Estimates for ideal, clean interfaces

chalcopyrite CaGeN2(110) on trigonal CaSb2O6(10-12)
functional: ML-r2SCAN+rVV10
work of separation (WoS): 1.67 J/m^2

cubic Laves phase NdPt2(110) on CsCl-type PrCd(110)
functional: ML-r2SCAN+rVV10
work of separation (WoS): 2.9 J/m^2